# Approximate values from a learned model (not calculations)

With ML-r2SCAN+rVV10, we obtain for Ba8SbAs3Se2 [Cmce] a mh* (∥ c) of 1.09 m0.
With ML-r2SCAN+rVV10, we obtain for trigonal TlCaSb [P3m1] a mh* (∥ c) of 0.136 m0.
With ML-r2SCAN+rVV10, we obtain for rhombohedral PuCaCl6 [R-3] a mh* (∥ c) of 4.8 m0.
With ML-r2SCAN+rVV10, we obtain for GeS [Pnma] a mh* (∥ c) of 0.96 m0.
With ML-r2SCAN+rVV10, we obtain for tetragonal PdK2H4 [P4_2/mnm] a mh* (∥ c) of 21.4 m0.
With ML-DFT (r2SCAN), we obtain for rhombohedral CePbCa2O6 [R32] a mh* (∥ c) of 3.3 m0.
With ML-DFT (r2SCAN), we obtain for SnBeS2 [Pmc21] a mh* (∥ c) of 0.61 m0.
Calculations on hexagonal ordered Te1.5Se1.5As2 [P6_3/mmc] with ML-r2SCAN+rVV10 yield a mh* (∥ c) of 0.60 m0.
Calculations on rhombohedral La3Na4SbS8 [R-3m] with ML-r2SCAN+rVV10 yield a mh* (∥ c) of 3.1 m0.
With ML-DFT (r2SCAN), we obtain for rhombohedral PtCa4Se6 [R-3c] a mh* (∥ c) of 1.00 m0.
With ML-DFT (r2SCAN), we obtain for RbAuZrO3 [Cmcm] a mh* (∥ c) of 1.19 m0.
With ML-r2SCAN+rVV10, we obtain for TaHOTe [R3m] a mh* (∥ c) of 1.89 m0.
With ML-DFT (r2SCAN), we obtain for orthorhombic PbCdLi2S4 [Pna2_1] a mh* (∥ c) of 1.84 m0.
With ML-DFT (r2SCAN), we obtain for trigonal LaYS2CN2 [P3m1] a mh* (∥ c) of 1.37 m0.
Calculations on monoclinic InNiTlBr6 [C2/m] with ML-r2SCAN+U+rVV10 yield a mh* (∥ c) of 2.43 m0.
With ML-DFT (r2SCAN), we obtain for monoclinic PuRbO5 [C2/c] a mh* (∥ c) of 2.97 m0.